Surrogate-model predictions for known or invented materials (not simulated directly).

| Compound | Symmetry | System | Method | Remark | Ionization energy [eV] |
|---|---|---|---|---|---|
| LaNaO2(10-17) slab | R-3m | from the bulk band edges | ML-r2SCAN | - | 4.10 |
| NaTlO(31-1) slab | C2/m | from the bulk band edges | ML-HSE06 | - | 4.12 |
| MgGeSb2(100) slab | I-42d | from the bulk band edges | ML-HSE06 | - | 4.82 |
| CsAgO | I4/mmm | (101) surface, from the bulk band edges | ML-HSE06 | - | 3.41 |
| CaCrO4(100) slab | I41/amd | from the bulk band edges | ML-HSE06 | - | 8.69 |
| YP3O9 | C2221 | (010) surface, from the bulk band edges | ML-r2SCAN | - | 10.29 |
| BaS(211) slab | Pm-3m | from the bulk band edges | ML-HSE06 | - | 4.46 |
| Zn3AlAs3 | P2/m | (101) surface, from the bulk band edges | ML-r2SCAN+rVV10 | - | 4.58 |
| Ca8MgZn3As2P6 | P63/mmc | (0001) surface, from the bulk band edges | ML-HSE06 | - | 3.17 |
| orthorhombic Ca2Sn(101) slab | - | from the bulk band edges | ML-r2SCAN | - | 3.23 |
| C8H12N2O3 | P-1 | (-112) surface, from the bulk band edges | ML-HSE06 | - | 6.39 |
| SmFeO3(11-20) slab | R3c | from the bulk band edges | ML-HSE06 | 4f levels left out | 7.11 |
| ScNi4Bi3O9 | P21/c | (101) surface, from the bulk band edges | ML-r2SCAN+U | - | 4.53 |
| ThZrO4(010) slab | P2/c | from the bulk band edges | ML-HSE06 | - | 8.21 |
| Cu2HgSiTe2Se2(001) slab | C2 | from the bulk band edges | ML-r2SCAN+rVV10 | - | 4.74 |
| BaZn3ScAlO7(10-10) slab | P63mc | from the bulk band edges | ML-HSE06 | - | 6.42 |
| delta-LaB3O6(010) slab | - | from the bulk band edges | ML-HSE06 | - | 8.13 |
| Th3Co2Si2Sn6O25(001) slab | P-1 | from the bulk band edges | ML-HSE06 | - | 7.71 |
| AlNbO4(110) slab | C2221 | from the bulk band edges | ML-r2SCAN | - | 8.18 |
| RaCaMn2O6(010) slab | Pmc21 | from the bulk band edges | ML-HSE06 | - | 6.32 |
| NaPrSnSe3(10-15) slab | P3m1 | from the bulk band edges | ML-r2SCAN | 4f levels left out | 4.48 |
| Cs4Te4PbSe4(011) slab | Immm | from the bulk band edges | ML-HSE06 | - | 4.38 |
| Ra4CrS3O16(001) slab | Pnnm | from the bulk band edges | ML-r2SCAN | - | 5.93 |
| Bi3O2SeSCl(001) slab | P4/nmm | from the bulk band edges | ML-HSE06 | - | 6.28 |